| Formula | Symmetry | System | Functional | Remark | Result |
|---|---|---|---|---|---|
| Sr2InAlTe5 | Cmc21 | - | ML-r²SCAN+rVV10 | - | mh* 0.91 m_e |
| LiAlSi2C3 | P63/mmc | - | ML-r2SCAN | - | heat of formation -0.17 eV per atom |
| Sm3InN | Imma | neutral N vacancy, N-rich | ML-r2SCAN | - | E_f 4.28 eV |
| NaScTi2O6 | R3 | - | ML-r2SCAN | - | electronic contribution to the dielectric constant 4.83 |
| La2Pd4CuSn3 | P-4m2 | - | ML-r2SCAN | - | heat of formation -0.75 eV per atom |
| Na3LiNp2S6 | C2/m | - | ML-r²SCAN+rVV10 | - | static dielectric constant ε0 13.2 |
| ScTcB4Pd8 | P63/m | - | ML-r2SCAN | - | bulk modulus B 199 GPa |
| amorphous La0.43Zr0.37Ba0.11W0.09 | - | - | ML-r2SCAN | a learned potential made the glass | formation energy 0.18 eV per atom |
| BaSr3F8 | Pm-3m | O on F's site | ML-r²SCAN with HSE06 band edges | further charges may be stable | trap level Et − Ev (+1/0) 1.71 eV |
| amorphous Si51B30La19 oxynitride with 10% N | - | - | ML-r²SCAN with HSE06's shift | a learned potential made the glass; this method failed a lab check | estimated band gap energy by the Tauc method 5.86 eV |
| Sc5Cr2O12 | C2 | migration of the Sc interstitial, ion charge: 3, path: the easiest | ML-r²SCAN+U on a learned potential's paths | - | migration barrier Em 1.54 eV |
| Al3Zn2TeP3S | I4/mmm | - | ML-r²SCAN+rVV10 | - | directionally averaged lattice thermal conductivity κl at room temperature for a monoisotopic composition (Peierls–Boltzmann equation, r2SCAN) 12.7 W m-1 K-1 |
| K16Rb2V3Ag3Te18 | Fddd | (013) surface | ML-r²SCAN+rVV10 | - | specific surface energy 0.28 J/m^2 |
| Hf4SiPd3 | Pmm2 | - | ML-r2SCAN | - | free-carrier plasma frequency 3.13 eV |
| monoclinic Y4Al2O9 | - | Y vacancy, under the most favorable growth conditions for the defect | ML-r²SCAN with HSE06 band edges | further charges may be stable | ΔHf (EF = E_VBM + Eg/2) 2.26 eV |
| Zr(SeO4)2 | P21 | - | ML-r²SCAN+rVV10 | - | heat of formation -1.49 eV per atom |
| La3Pt2P4 | C2/m | (001) surface plane | ML-r2SCAN | - | specific surface energy 0.96 J/m^2 |
| Rh(001) deposited on zinc blende-type BP(110) | - | - | ML-r²SCAN+rVV10 | this method failed a lab check | work of separation 3.87 J/m^2 |
| Rb3TbNd2Cd3Se9 | P-1 | - | ML-r²SCAN+rVV10 | - | mh* 1.01 m_e |
| Sr2TiCu4SiSe2S6 | P21/m | - | ML-HSE06 | - | electronic contribution to the dielectric constant 6.23 |
| WNi15Al4 | P4/mmm | - | ML-r2SCAN | - | intrinsic resistivity at 300 K 33.2 μΩ cm |
| rhombohedral Al2O3(0001)/Ba2ZrO4(001) interface, coincidence cell 2 | - | - | ML-r²SCAN+rVV10 with HSE06 band edges | - | valence band lineup (film measured from the substrate) -1.26 eV |
| La3CeMo12O24 | P31m | neutral Mo vacancy, Mo-rich | ML-r2SCAN | - | E_f 0.94 eV |
| In0.1875Ga0.8125As0.4375Sb0.5625/InP on In0.75Al0.25As(001) | - | - | ML-HSE06+SOC | this method failed a lab check | valence band lineup (first layer measured from the second layer) 0.79 eV |
| Ba2GeSb4S10 | P42/mbc | Al on Ge's site | ML-HSE06 | further charges may be stable | trap level Et − Ev (0/-1) 0.05 eV |
| ScHf3C4 | Cmmm | - | ML-r2SCAN | - | free-carrier plasma frequency 5.27 eV |
| Ca3LaAl8 | R3m | (11-20) surface plane | ML-r2SCAN | - | r²SCAN adsorption energy of H -0.58 eV |
| amorphous Te0.53S0.19Sb0.13Si0.08As0.07 | - | - | ML-HSE06 | a learned potential made the glass | estimated bandgap without tail states 1.54 eV |
| MgNiSn4Sb4 | P-3m1 | - | ML-r²SCAN+rVV10 | - | bulk modulus B 56 GPa |
| AlAs/Zn0.0625Cd0.5625Mg0.375Se on Zn0.0625Cd0.5625Mg0.375Se(001) | - | - | ML-HSE06+SOC | this method failed a lab check | conduction band lineup (second layer measured from the first layer) -0.37 eV |
| amorphous S0.58As0.28Ga0.07Si0.07 | - | - | an ML model of a learned potential | - | ρ_mass 2.83 g/cc |
| Cs5HgF12 | P-1 | - | ML-r²SCAN+rVV10 | - | mh* 20.4 m_e |